## monoclinic GeO2 (Pc), oxygen vacancy (V_O) diffusion, ion charge: -2, path: the easiest
ML-HSE06 on a learned potential's paths results
migration barrier: 0.97 eV

## ScCu2Ga on BP(001)
ML-r2SCAN with HSE06 band edges results
remark: this method failed a lab check
electron barrier: 0.82 eV

## monoclinic Zn(BF4)2 (C2/c)
ML-r2SCAN and r2SCAN+rVV10 results
static permittivity: 3.88

## cubic LaGdAl4 (F-43m)
ML-r2SCAN results
energy of formation: -0.52 eV per atom